| crystal | symmetry | system | theory | remark | ionization potential [eV] |
|---|---|---|---|---|---|
| SmFeO3 | Pnma | (112) slab, from the bulk band edges | ML-HSE06 | 4f levels left out | 7.02 |